These calculated values have been blurred a little, so none is exact.

Our approximate r2SCAN+rVV10 with HSE06 band edges estimate of the ΔEc (Sb2Te3 relative to Xe) for R-3m Sb2Te3(0001) on Fm-3m Xe(111) is -3.8 eV.
Estimated ΔEc (LaCuO2 relative to RbSmSe2) for R-3m LaCuO2(01-12) on R-3m RbSmSe2(11-20) (remark: 4f levels left out) (approximate r2SCAN+rVV10 with HSE06 band edges): about 0.77 eV.
Q: What is the approximate r2SCAN+rVV10 with HSE06 band edges ΔEc (HfO2 relative to TaON) for the tetragonal HfO2 (001)/TaON (100) heterointerface? A: about 1.7 eV.
The ΔEc (BaTi2O5 relative to CaCd2P2) obtained with approximate r2SCAN+rVV10 with HSE06 band edges for the BaTi2O5 (001)/CaCd2P2 (10-11) heterointerface is about -0.8 eV.
